According to an ML model of a learned potential, glassy (Sc₂O₃)₀.₃₄₂(GeO₂)₀.₄₃(MgO)₀.₂₂₈ has a dens. of 3.78 g/cc.
According to ML-HSE06 on a learned potential's paths, P diffusing interstitially in monoclinic KMgPO₄·6H₂O [P2₁] (ion charge: 2, path: the easiest) has a diffusion barrier of 0.86 eV.